Machine-learned estimates follow: all values approximate what the named method would give, and none is a calculation or measurement. Some random noise has been added.

For a system consisting of the Al interstitial at the interface of Si (111) with an overlayer of TaRu (remark: an idealized interface), the ML-estimated r2SCAN segregation energy (energy change on moving the dopant from inside the semiconductor to its most stable interface site) is -2.4 eV.
The ML-estimated HSE06 data give the pairing energy (neutral pair from neutral constituents, positive if bound) for the Oᵢ-Ca_Si complex in diamond cubic Si (Fd3̄m, No. 227) as 1.37 eV.
Applied to a Ni–Nb defect pair (Ni_Ge–Nb_i) in germanium, ML-estimated HSE06 gives the binding energy of the complex (neutral defects, energy released on pairing) as about 1.8 eV.
We report the ML-estimated r2SCAN relaxed work of adhesion for a film of Pt (111) on Pt-terminated PtCoO2 (0001) with an amount of C equivalent to 0.14 ML at the interface (remark: not checked against measurements) as about 3.9 J/m².
